Estimates for ideal, clean interfaces

[ML-predicted r²SCAN+rVV10] BaAg5 (0001) (P6/mmm) on an YAg (111) (Pm-3m) substrate: work of separation per unit area = 2.3 J m⁻²
[ML-predicted r²SCAN+rVV10] PrPt2 (111) (Fd-3m) on a Ti3Al (0001) (P63/mmc) substrate: work of separation per unit area = 3.6 J m⁻²
[ML-predicted r²SCAN+rVV10] TaRuSb (110) (F-43m) on a SnS (100) (Pnma) substrate: work of separation per unit area = 1.3 J m⁻²
[ML-predicted r²SCAN+rVV10] Fd-3m LaRu2(100) on Fd-3m ZrW2(100): work of separation per unit area = 5.5 J m⁻²
[ML-predicted r²SCAN+rVV10] Cd (10-10) (P63/mmc) on a SiC (111)A (F-43m) substrate (remark: this method failed a lab check: work of separation): work of separation per unit area = 2.1 J m⁻²
[ML-predicted r²SCAN+rVV10] Mo5Ge3 (100) (I4/mcm) on a NbGa3 (101) (I4/mmm) substrate: work of separation per unit area = 2.4 J m⁻²
[ML-predicted r²SCAN+rVV10] Im-3m Ta(110) on Cmcm CaAg(010): work of separation per unit area = 2 J m⁻²
[ML-predicted r²SCAN+rVV10] ZrGe2 (001) (Cmcm) on an IrO2 (100) (P42/mnm) substrate: work of separation per unit area = 3.2 J m⁻²